Surrogate-model predictions

{"formula": "SiC", "sg": "P63mc", "case": "+2 state of P on interstitial sites, 4H", "xc": "ML-predicted r2SCAN", "migration barrier [eV]": 1.78}